Predictions of a model fitted to DFT for possibly hypothetical materials (not calculations)

[ML-r2SCAN and r2SCAN+rVV10] AlGaTe3 (P1): electronic contribution to the dielectric constant = 8.4
[an ML model of a learned potential] a-Si0.7Al0.3OxNy (N/(N+O) = 0.2): volumetric mass density = 2.56 g/cm^3